Neural-network predictions for possibly hypothetical materials (not simulated directly):

[ML-r2SCAN+rVV10] Bi4PS2 (Cmcm): estimated bandgap = 0.00 eV
[ML-HSE06 + spin-orbit coupling] GaSb/AlAs0.5625Sb0.4375 heterostructure (substrate: AlAs(001)) (remark: this method failed a lab check): VBO (GaSb − AlAs0.5625Sb0.4375) = 1.03 eV
[ML-r2SCAN] C3OZr4 (Pm-3m): estimated bandgap = 0.00 eV
[ML-r2SCAN] LaO6Sr2Ti (R-3) (remark: without LO-TO splitting): highest optical phonon frequency at Γ = 693 cm^-1
[ML-r2SCAN+rVV10] Li2SnSrTe4 (P-31m) (remark: without LO-TO splitting): highest optical phonon frequency at Γ = 283 cm^-1
[ML-r2SCAN+rVV10] TiN (001)/Al-terminated LiAlO2 (101) (remark: this method failed a lab check): interface separation energy = 1.81 J m⁻²
[ML-r2SCAN+rVV10] C6H12FeN8O8 (P-1) (remark: without LO-TO splitting): highest optical phonon frequency at Γ = 3552 cm^-1
[ML-r2SCAN+rVV10] Pb5ZnGa6S15 (Ama2), (110) surface: E_vac − E_VBM = 5.97 eV
[ML-r2SCAN+rVV10] IrTiTe4 (P2/m): estimated bandgap = 0.00 eV
[ML-r2SCAN] C13H19NO (Cc), (101) face: γ_surf = 0.07 J m⁻²
[ML-r2SCAN] Ca3S18Sc6Sn2Zr (C2/m): ion-clamped dielectric constant (r²SCAN) = 6.23
[ML-r2SCAN on a learned potential's paths] MgPPt5 (P4/mmm), Va_{Mg} migration, path: the easiest: barrier height for migration = 3.13 eV
[ML-r2SCAN+rVV10] Be4Ni2O3Se12Zn9 (P2): formation enthalpy = -1.01 eV/atom
[ML-r2SCAN+rVV10 with HSE06 band edges] YN (100) [Fm-3m]/PbSe (110) [Fm-3m] heterostructure: VBO (YN − PbSe) = -0.28 eV
[ML-r2SCAN] ZnTa2N4 (Pmn21), (010) surface: E_vac − E_VBM = 5.67 eV
[ML-r2SCAN] Cu3Ge5P6 (I-43m): high-frequency dielectric constant = 17.6
[ML-r2SCAN+U] B2CrO6Ti (R-3): mh* = 5.5 m₀
[ML-r2SCAN] AgInW2O8 (C2/c), neutral O vacancy, O-rich: ΔEf = 4.39 eV
[an ML model of a learned potential] melt-quenched amorphous Si16Ta10.7Al8.9O48.9N15.5: specific mass = 4.34 g cm⁻³
[ML-r2SCAN] AuCr/a-Al2O3 interface (remark: a learned potential made the glass): unrelaxed W_sep = 1.04 J m⁻²
[ML-HSE06 with spin-orbit coupling where it matters, averaged at 300 K, over all directions] AgLuSbSe4Tl (Imm2), carriers: holes: average effective mass of holes with the HSE06 hybrid functional = 0.35 m₀
[ML-r2SCAN] La4SiZr3 (Cmmm): estimated bandgap = 0.00 eV
[an ML model of the study of adsorption in HSE06 (starting from r2SCAN's structures)] Al2O9Pb2Si2 (Pbcn), (110) face: HSE06 adsorption energy of H2O = -0.89 eV
[an ML model of a calculation of effective masses (r2SCAN on HSE06's structure, without spin-orbit coupling)] GeO5Te (C2/c): mean hole effective mass mh* = 4.2 m₀
[ML-r2SCANh] AsCu2HO5 (Pnnm): static dielectric constant = 7.8
[ML-r2SCAN+rVV10] CdSe (110) [F-43m] on top of BeSiN2 (100) [Pna21] (remark: this method failed a lab check): work of separation per unit area = 0.90 J m⁻²
[ML-r2SCAN] AgLa2LiO4 (P4/mmm): estimated bandgap = 1.17 eV
[ML-r2SCAN+rVV10] C5H3ClCuBr2O2 (Pbcm): formation enthalpy = -0.28 eV/atom
[ML-r2SCAN+rVV10 with HSE06 band edges] BaF10Te2 (C2/c), K_{Ba}, in the growth that favours it most (remark: further charges may be stable): formation energy ΔEf with the Fermi level at the center of the bandgap = -0.50 eV
[ML-r2SCAN+rVV10] TlInAl2Br8 (R-3): electron effective mass = 0.89 m₀
[ML-RPBE] Cu2HgN2Se2Sn (C2), (100) face: RPBE adsorption energy of OH = 0.77 eV
[ML-r2SCAN+rVV10] Pt2Sb3Te (P-3m1): modulus of elasticity in shear = 29.5 GPa